Sc6FeBi2(11-20) surface (space group P-62m)
functional: ML-RPBE
adsorption energy of CH3 by RPBE: -0.1 eV

Sr3In2SnF16(010) surface (space group P21/c)
functional: ML-r2SCAN
ionization potential: 9.0 eV

Ra3Zn6Sb4As2 (space group P-3m1)
functional: ML-r²SCAN+rVV10
predicted band gap: 0.0 eV

KFeF3 (space group Pm-3m), (210) surface, from the bulk band edges
functional: ML-r²SCAN+U
ionization potential: 4.0 eV

Sn3WO6 (space group C2/c), interstitial P
functional: an ML model of the study of a defect (r²SCAN+rVV10, against HSE06's band edges)
remark: further charges may be stable
defect's formation energy in mid-gap, under the growth that favours it: 2.7 eV

rhombohedral Sb2Te2Se (0001)/cubic Xe (100) stack
functional: ML-r²SCAN+rVV10
remark: this method failed a lab check
work of separation: 0.1 J/m²

CuFeMo2O8 (space group P-43m), at T = 300 K
functional: ML-r²SCAN+U
isotopically pure lattice thermal conductivity: 1.2 W/(m K)

Cs3PtH5 (space group P4/mbm)
functional: ML-r2SCAN
bulk modulus: 14 GPa

LaCoH6 (space group R-3m)
functional: ML-r2SCAN
predicted band gap: 2.1 eV

SrTeGe (space group P21/m)
functional: ML-r2SCAN
shear modulus: 18 GPa

Sr2TiSiN4 (space group Pca21)
functional: ML-r2SCAN
electron effective mass: 1.5 m_e

ErCuSb (space group F-43m)
functional: ML-r2SCAN
remark: without LO-TO splitting
highest zone-center phonon: 156 cm-1

Mg2Ga4Al (space group Pmmm)
functional: ML-r2SCAN
plasma frequency: 7.7 eV

a-Si24.2Mg18.3O39.1N18.4
functional: ML-r2SCAN
remark: a learned potential made the glass
formation energy: -2.3 eV/atom

CaHf6BeSi3 (space group P-1)
functional: ML-r²SCAN, quasi-harmonic to first order
mean linear thermal expansion at 300 K by r2SCAN: 8 10⁻⁶/K

InHf3N5 (space group Cmmm), Mg_{In} center
functional: ML-HSE06
remark: further charges may be stable
transition level above valence band (0/-1): 0.0 eV